Output of a DFT surrogate for known or invented materials.

Within ML-r2SCAN with HSE06's shift, amorphous magnesium-arsenic-sulfur (16 at.% Mg, 53 at.% As and 31 at.% S) (remark: a learned potential made the glass; this method failed a lab check) is found to have a predicted Tauc bandgap E_g of 1.64 eV.